Surrogate-model predictions

When interstitial W diffusion in SiC in F-43m (3C, charge +2) is calculated with ML-predicted HSE06, the migration barrier is 2.12 eV.
We ran ML-estimated HSE06 on the +2 state of substitutional Te on the N sublattice diffusing with a N vacancy in AlN (wurtzite) and found that its diffusion barrier is 4.94 eV.
We ran ML-estimated HSE06 on the +1 state of mobile interstitial K in BN in F-43m (zinc-blende) and found that its kinetic barrier to long-range diffusion is 1.88 eV.
We ran ML-r2SCAN on vacancy-mediated Nb_Al (V_Al partner) carrying total charge -1 in Al2O3 (θ-phase) and found that its rate-limiting migration barrier is 2.78 eV.
We ran ML-predicted r2SCAN on Ta_int in the +5 charge state in TiO2 (rutile) and found that its migration barrier is 1.36 eV.
When Mg_int with charge 0 in monoclinic HfO2 is calculated with surrogate HSE06, the kinetic barrier to long-range diffusion is 2.22 eV.
We ran ML-predicted r2SCAN on Ge migration by the interstitial mechanism in BeO in P63mc (wurtzite, charge 0) and found that its rate-limiting migration barrier is 0.95 eV.
When Ag_Si–V_Si pair in fluorite-type CoSi2 is calculated with estimated r2SCAN, the long-range migration barrier is 1.9 eV.
We ran surrogate r2SCAN on the +2 state of S atom at an interstitial site in zinc-blende CdTe and found that its migration barrier is 0.67 eV.
We ran estimated r2SCAN on interstitial Ca diffusion in LaAlO3 in R-3c (rhombohedral, charge +2) and found that its long-range migration barrier is 1.64 eV.
When Ta on the Ga site paired with a Ga vacancy with charge -1 in β-Ga2O3 is calculated with estimated HSE06, the hopping barrier for long-range diffusion is 2.84 eV.
We ran ML-estimated r2SCAN on Be interstitial in charge state 0 in zinc-blende GaSb and found that its kinetic barrier to long-range diffusion is 0.71 eV.